Estimates for ideal, clean interfaces

## I4/mcm Co2B(101) on Pnma ZrGe(001)
ML-predicted r2SCAN+rVV10 results
work of separation: 3.09 J/m²

## Pm$\bar{3}$m potassium zinc fluoride (110) covered by Pnma tin monosulfide (100)
ML-predicted r2SCAN+rVV10 results
work of separation: 0.37 J/m²

## Fm$\bar{3}$m Co$_{2}$MnAl(100) covered by Fm$\bar{3}$m actinium(111)
ML-predicted r2SCAN+rVV10 results
work of separation: 2.94 J/m²

## Im$\bar{3}$m potassium(100) covered by P$\bar{3}$m1 tantalum hemicarbide (0001)
ML-predicted r2SCAN+rVV10 results
work of separation: 0.98 J/m²

## Ibam Ba$_{2}$ZnAs$_{2}$(110) covered by P6$_{3}$/mmc Zr$_{2}$InN(10$\bar{1}$0)
ML-predicted r2SCAN+rVV10 results
remark: this method failed a lab check: work of separation
work of separation: 0.69 J/m²

## R$\bar{3}$m cuprous chromite (1$\bar{1}$02) covered by Fm$\bar{3}$m lutetium monosulfide (100)
ML-predicted r2SCAN+rVV10 results
remark: this method failed a lab check: work of separation
work of separation: 1.41 J/m²

## P42/mnm RuO2(100) on R-3c LaCuO3(10-14)
ML-predicted r2SCAN+rVV10 results
work of separation: 2.45 J/m²

## R3m indium monoselenide (0001) covered by C2/m tantalum ditelluride (20$\bar{1}$)
ML-predicted r2SCAN+rVV10 results
remark: this method failed a lab check: work of separation
work of separation: 0.26 J/m²

## P$\bar{6}$2m tantalum nitride (11$\bar{2}$0) covered by Pnma titanium monoboride (210)
ML-predicted r2SCAN+rVV10 results
work of separation: 3.43 J/m²

## Fm-3m PtSn2(110) on I-42d CuAlSe2(110)
ML-predicted r2SCAN+rVV10 results
remark: this method failed a lab check: work of separation
work of separation: 0.61 J/m²

## P4$_{2}$/mnm magnesium fluoride (101) covered by Pnma Ru$_{2}$Si(010)
ML-predicted r2SCAN+rVV10 results
remark: this method failed a lab check: work of separation
work of separation: 0.65 J/m²

## Cmmm Nb$_{5}$B$_{6}$(010) covered by Pnma dinickel silicide (101)
ML-predicted r2SCAN+rVV10 results
work of separation: 4.67 J/m²

## I4$_{1}$/amd yttrium disilicide (103) covered by C2/m Ni$_{3}$Sn$_{4}$(100)
ML-predicted r2SCAN+rVV10 results
work of separation: 2.38 J/m²

## P6$_{3}$/mmc cadmium(0001) covered by P6$_{3}$/mmc trititanium aluminide (0001)
ML-predicted r2SCAN+rVV10 results
work of separation: 2.55 J/m²

## Pm$\bar{3}$m strontium titanate (100) covered by I$\bar{4}$ zinc indium selenide (100)
ML-predicted r2SCAN+rVV10 results
work of separation: 0.3 J/m²

## P6$_{3}$/mmc Pm(0001) covered by Im$\bar{3}$m lithium(110)
ML-predicted r2SCAN+rVV10 results
work of separation: 1.44 J/m²

## Pm-3m CoGa(110) on I4/mmm La2BiO2(101)
ML-predicted r2SCAN+rVV10 results
work of separation: 1.54 J/m²

## P4$_{2}$/mnm molybdenum dioxide (001) covered by Pbcn dimolybdenum carbide (111)
ML-predicted r2SCAN+rVV10 results
work of separation: 2.87 J/m²

## Pna2$_{1}$ beryllium silicon nitride (100) covered by Pm$\bar{3}$m TaIr$_{3}$(111)
ML-predicted r2SCAN+rVV10 results
remark: this method failed a lab check: work of separation
work of separation: 3.82 J/m²

## lanthanum(001) on top of titanium nitride (001) (rock salt type)
ML-predicted r2SCAN+rVV10 results
remark: this method has passed no lab check, and failed one on pairs that react
work of separation: 1.56 J/m²

## P4$_{2}$/mnm tin dioxide (110) covered by Cmcm V$_{2}$B$_{3}$(010)
ML-predicted r2SCAN+rVV10 results
remark: this method failed a lab check: work of separation
work of separation: 3.13 J/m²

## C2/m tantalum diantimonide (20$\bar{1}$) covered by Ibam V$_{6}$Si$_{5}$(010)
ML-predicted r2SCAN+rVV10 results
work of separation: 1.98 J/m²

## La(111) on CaO(110) (rock salt structure)
ML-predicted r2SCAN+rVV10 results
remark: this method failed a lab check: a work of adhesion's change between two substrates
work of separation: 1.68 J/m²

## P63/mcm Hf5Ge3(10-11) on P63/mcm Zr5Si3(10-11)
ML-predicted r2SCAN+rVV10 results
work of separation: 3.61 J/m²